Estimates, from a fitted model

# ML-estimated shear modulus [gigapascals]; ML-estimated compression modulus [GPa]; ML-estimated Debye temperature [K]; ML-estimated average atomic volume [Å^3]
YGdOSe<sub>2</sub> is 37 79 260 21.6
NbSnSe is 48 93 270 20.9
WZrNi (Fm-3m, cubic) is 77 196 340 16.17
Mg2Si0.44Sn0.275Ge0.275Bi0.01 is 42 50 450 22.7
Gd<sub>4</sub>GeO<sub>8</sub> is 62 149 390 13.87
TeNbPd is 34 108 200 19.50
Sm<sub>2</sub>SrTm<sub>2</sub>O<sub>7</sub> is 72 136 400 14.54
Fe<sub>0.95</sub>Ni<sub>0.05</sub> (Im-3m, cubic) is 74 155 450 11.86